Estimated by a model fitted to DFT

[ML-estimated HSE06] SiO2 (P3221), N on interstitial sites [+1], α-quartz: activation energy for migration = 1.71 eV
[ML-HSE06] SiC, +1 state of Bi_C–V_C pair, 3C: long-range migration barrier = 6.56 eV
[ML-estimated HSE06] ZnTe, Ti(Zn) diffusing via V(Zn), q = -3, zinc-blende: migration barrier = 1.41 eV
[ML-HSE06] bulk 2H-WSe2, +2 state of interstitial Pd: energy barrier for diffusion (excluding formation) = 1.12 eV
[ML-predicted HSE06] zinc-blende CdTe, substitutional Ti on the Cd sublattice diffusing with a Cd vacancy [0]: kinetic barrier to long-range diffusion = 1.43 eV
[ML-estimated r2SCAN] ZrO2, Ru(i)^+1, tetragonal: activation energy for migration = 2.13 eV
[ML-r2SCAN] fcc Cu, substitutional Zn on the Cu sublattice diffusing with a Cu vacancy: kinetic barrier to long-range diffusion = 0.84 eV
[ML-predicted HSE06] Al2O3 (R-3c), N migration by the interstitial mechanism, corundum, charge -1: migration barrier = 1.92 eV
[ML-r2SCAN] GaP (F-43m), Ge migration by the interstitial mechanism, zinc-blende, charge +1: migration barrier = 1.04 eV
[ML-r2SCAN] BAs, Be_B bound to a nearest-neighbour B vacancy with charge -2, zinc-blende: diffusion barrier = 3.34 eV
[ML-predicted r2SCAN] GaAs, diffusing Ge interstitials [-2], zinc-blende: hopping barrier for long-range diffusion = 0.99 eV
[estimated HSE06] bixbyite In2O3, P on O moving with a neighbouring V_O in the +1 charge state: migration enthalpy = 2.17 eV